Estimates, from a fitted model

For each compound: ML-estimated bulk modulus [GPa]; ML-estimated formation energy [eV/atom]; ML-estimated atomic volume [Å³]; ML-estimated highest zone-centre phonon frequency [cm-1]
Hf4Ta2Se: 140, -0.46, 20.1, 237
BaK<sub>6</sub>O<sub>4</sub>: 35, -1.58, 21.6, 309
Ba0.15K2.85Sb2Au3: 24, -0.44, 30.2, 189
Co2Te3Se8: 33, -0.18, 24.2, 272
Al4Cd3Te3S6: 40, -0.96, 25.6, 458
CeCo4Ge12: 110, -0.28, 16.24, 316
orthorhombic V<sub>11</sub>Si<sub>8</sub> (Pnma): 190, -0.59, 13.25, 521
orthorhombic SmCaO<sub>3</sub> (Pnma): 120, -3.38, 14.52, 628
OsC<sub>2</sub>: 380, 0.23, 9.44, 951
SmNdO<sub>3</sub>: 140, -3.77, 15.19, 577
Bi2NiO4: 66, -1.27, 14.70, 643
LaNi1.36Fe0.34P2 (I4/mmm): 110, -1.06, 16.46, 360
hexagonal TbLaO<sub>3</sub> (P6<sub>3</sub>cm): 130, -3.82, 16.17, 581
P<sub>6</sub>O<sub>13</sub>: 31, -2.22, 12.99, 1331
Ba<sub>0.99</sub>Zn<sub>0.01</sub>F<sub>2</sub>: 57, -4.17, 19.63, 270
CrGaPt: 150, -0.43, 14.63, 230
YOs<sub>4</sub>Si<sub>12</sub>: 190, -0.41, 14.58, 481
As<sub>0.9</sub>Ni<sub>0.1</sub>: 70, -0.08, 19.90, 279
COSe (R3m): 6.1, -0.38, 23.5, 2017
HfS<sub>4</sub>Sr<sub>2</sub>: 67, -2.15, 25.3, 381
GeClO: 16, -1.41, 21.3, 793
GdMn<sub>0.89</sub>Al<sub>0.11</sub>O<sub>3</sub>: 170, -3.04, 11.72, 665
EuNd<sub>2</sub>O<sub>4</sub>: 110, -3.59, 15.86, 501
Na<sub>2</sub>CoSO<sub>5</sub>: 55, -1.83, 12.24, 1237
HoAsO<sub>3</sub>: 110, -2.74, 13.71, 756
Ir<sub>2</sub>AgPd: 220, 0.16, 14.78, 217
FHgMnSb: 47, -1.00, 20.1, 258
Sc<sub>0.7</sub>Zr<sub>0.5</sub>F<sub>3.3</sub>: 61, -3.95, 16.70, 596
Pr<sub>2</sub>S<sub>4</sub>O<sub>11</sub>: 38, -2.21, 14.58, 1119
Ga3Ce2Ti2: 75, -0.56, 21.5, 260
Cs<sub>2</sub>Ti<sub>2</sub>Fe<sub>3</sub>S<sub>23</sub>: 21, -0.69, 24.5, 528
SmBPt<sub>3</sub>: 180, -0.87, 15.66, 495